# Surrogate-model predictions for possibly hypothetical materials (not simulated directly)

formula & space group & case & theory & remark & result \\
\hline
Ca3Mg3PN3 & Fddd & at 300 K & ML-DFT (r2SCAN) & - & lattice thermal conductivity without isotope scattering 4.6 W m-1 K-1 \\
monolayer TiS3/AuIn2(111) interface & - & - & ML-r2SCAN+rVV10 & - & rigid work of separation 0.55 J/m² \\
β-(Al0.75In0.25)2O3/β-Ga2O3 heterostructure on a (010) β-In0.25Ga1.75O3 substrate & - & - & an ML model of a dielectric-dependent hybrid + SOC & this method failed a lab check & conduction band lineup (β-Ga2O3 measured from β-Al1.5In0.5O3) -0.85 eV \\
Tl2PtTe3O12 & R-3m, no. 166 & - & ML-PBEsol+U & without LO-TO splitting & ω_max(Γ) 810 cm-1 \\
InAs/In0.625Al0.375As0.75Sb0.25 heterostructure on a (001) GaSb substrate & - & - & ML-HSE06 + SOC & this method failed a lab check & conduction band lineup (In0.625Al0.375As0.75Sb0.25 measured from InAs) 0.53 eV \\
Cs3Ge9(NH3)2 & I4/mmm, no. 139 & Ta substituting for Ge (Ta_{Ge}) & ML-hybrid DFT (HSE06) & further charges may be stable & (-1/0) level relative to the valence band maximum 1.22 eV \\
Sr3GeS3O14 & P41, no. 76 & - & ML-r2SCAN and HSE06 & - & clamped-ion dielectric permittivity ε(∞) 2.60 \\
a-SiO2/(Ce,Sn)O_x/a-HfO2 (Ce:Sn = 75:25 in the interlayer) & - & - & ML-DFT (r2SCAN) & a learned potential made the glass; this method failed a lab check; the HfO2 is largely crystalline & shift in threshold voltage -0.416 V \\
CaTiO3 & R-3, no. 148 & missing O atom (V_{O}) & ML-hybrid DFT (HSE06) & further charges may be stable & (0/+1) level relative to the valence band maximum 4.17 eV \\
Hf-terminated SrHfO3(101) (orthorhombic perovskite structure) covered by Co(0001) & - & - & ML-r2SCAN+rVV10 with HSE06 band edges & - & n-SBH 2.73 eV \\
Ca2Al3GaBr16 & P2/c & - & ML-r2SCAN+rVV10 & - & conduction-band effective mass 1.12 m₀ \\
Ba3Ra3W2O12 & P31m, no. 157 & - & ML-DFT (r2SCAN) & without LO-TO splitting & ω_max(Γ) 811 cm-1 \\